Estimates, from a fitted model

Columns: ML-estimated band-gap energy [eV]; ML-estimated Debye θ [K]; ML-estimated dielectric constant ε_∞; ML-estimated ε_0; ML-estimated heat conductivity [W/m·K]
Tb$_{2}$EuO$_{4}$ (Pnma), 2.34, 365, 4.28, 17, 2.36
K3Y0.92La0.08Si2O7, 5.94, 449, 2.62, 8, 1.90
WS$_{1.71}$Te$_{0.29}$, 1.72, 238, 11.7, 12, 32.2
Cd0.08Zn0.92Te, 2.21, 219, 7.2, 10, 5.3
Ca$_{2}$YTaO$_{6}$, 4.67, 494, 3.98, 25, 2.87
La1.94Bi0.06MnZnO6, 1.91, 396, 5.4, 24, 2.38
SrB$_{2}$O$_{3}$F$_{2}$ (P31m), 8.47, 520, 2.50, 7.9, 4.93
Dy$_{0.1}$Sm$_{0.9}$ScO$_{3}$, 5.52, 514, 4.30, 24, 2.33
KSmSiSe$_{4}$, 2.60, 187, 5.4, 11, 0.95
Pb$_{0.9}$Sr$_{0.1}$Te, 0.44, 169, 26.9, 280, 1.26
InAs0.991N0.009, 0.34, 244, 12.2, 15, 15.6
NaAs, 1.11, 242, 8.4, 15, 1.38
Bi1.86Sb0.14O3, 2.94, 230, 5.9, 39, 1.00
CsLaHgS3, 3.15, 168, 5.00, 13, 0.62
CsSmMgTe$_{3}$, 2.04, 147, 5.6, 11, 0.78
K0.4H0.6GeB3O7, 5.68, 537, 2.54, 5.9, 3.32
Ba0.05RbAsPb0.95S4 (P212121), 2.03, 163, 5.5, 16, 0.65
TmV$_{2}$Bi$_{0.8}$Lu$_{0.2}$O$_{8}$, 2.75, 358, 4.66, 21, 2.42
H$_{1.25}$F$_{0.75}$, 11.81, 241, 1.73, 4.3, 3.76
CsYZnBi$_{2}$Te$_{6}$, 0.66, 151, 10.8, 28, 0.417
RbAlSe$_{2}$, 3.53, 162, 3.88, 7.4, 1.19
K$_{0.5}$Rb$_{0.5}$SnAsS$_{5}$, 2.20, 204, 5.2, 12, 0.85
Cs$_{4}$SbAs$_{3}$Se$_{7}$, 1.60, 127, 5.5, 11, 0.453
Cd$_{4}$Bi$_{2}$I$_{3}$, 1.54, 118, 8.8, 20, 0.470
Cs$_{9}$H$_{3}$WSe$_{6}$O$_{26}$, 4.66, 186, 2.56, 6.7, 0.92
Cs4Cu3Bi9Se17, 0.45, 164, 12.3, 43, 0.435
NaScTe$_{1.84}$O$_{0.16}$, 1.36, 221, 7.6, 17, 1.40
CdBiCl$_{0.9}$F$_{0.1}$O$_{2}$ (P2$_{1}$/m), 3.08, 208, 4.40, 17, 1.30
CsYO2, 4.78, 338, 3.66, 16, 2.41
Ga$_{4}$GeO$_{7}$, 4.49, 459, 3.52, 11, 4.83
Er$_{0.2}$Dy$_{1.8}$O$_{3}$ (Ia$\bar{3}$), 5.13, 386, 3.60, 12, 6.4
K$_{0.4}$Cs$_{1.6}$CdCl$_{4}$ (I4/mmm), 4.92, 167, 2.74, 7.9, 0.72